1. LaCu₁₁Mn (C2/m): ML-DFT (r2SCAN) interband ε2 (3 eV) 11.3
2. La5Y2ScSe4 (P-3m1): ML-r²SCAN+rVV10 interband ε2 (3 eV) 5.94
3. MgPd₁₄Al (P4/mmm): ML-DFT (r2SCAN) interband ε2 (3 eV) 10.1
4. Ca₄ZnInAl₂ (R3̄m): ML-DFT (r2SCAN) interband ε2 (3 eV) 7.8